ML-r2SCAN+rVV10 with HSE06 band edges gives Ir(111) on β-YF3-type YF3(010) an n-type barrier height of 4.5 eV.